PtAs2O7 (P21/c, No. 14) by ML-r²SCAN+SOC => spin-splitting parameter α of the conduction band 0.000 eV Å
C16H10F2O3 (P-1) by ML-r²SCAN+SOC => spin-splitting parameter α of the conduction band 0.000 eV Å